Predictions of a model fitted to DFT for known or invented materials:

Calculations on rhombohedral Sr₃YTiO₆ in R3̄c with ML-r²SCAN yield a shear modulus μ of 62 GPa.

Calculations on orthorhombic Sr₃Li₄Mo₃O₁₂ in Cmc2₁ with ML-HSE yield a shear modulus μ of 64 GPa.

Calculations on hexagonal FeBi in P6₃/mmc with ML-r2SCAN+rVV10 yield a shear modulus μ of 30.8 GPa.

With ML-r²SCAN, we obtain for HfGe2Al in I4/mmm a shear modulus μ of 67 GPa.

Calculations on orthorhombic Cu₂Ta₃S₆ in Cmcm with ML-r2SCAN+D4 yield a shear modulus μ of 54 GPa.

Calculations on monoclinic Ca₃Zn₄Mn(SO₄)₈ in C2/m with ML-r2SCAN+U yield a shear modulus μ of 34.1 GPa.

With ML-r²SCAN, we obtain for rhombohedral Sc₆ThMn₇N₁₄ in R3̄ a shear modulus μ of 119 GPa.

Calculations on Th6P3Pd4Rh2 in P4/mbm with ML-r²SCAN yield a shear modulus μ of 39.4 GPa.